{"compound": "AuHf electrode on Al2O3", "method": "ML-r2SCAN meta-GGA", "remark": "a learned potential made the glass; this method failed a lab check", "effective work function (EWF) [eV]": 3.8}